ML estimates for materials that may not exist (not calculations):

When orthorhombic rubidium zinc bromide (Pnma) is calculated with ML-r2SCAN+rVV10 (remark: without LO-TO splitting), the top zone-centre optical mode is 231 cm⁻¹.
We ran ML-r2SCAN meta-GGA on a GaW gate electrode on a-Al2O3 (remark: a learned potential made the glass; this method failed a lab check) and found that its effective gate work function φ_m,eff is 4.11 eV.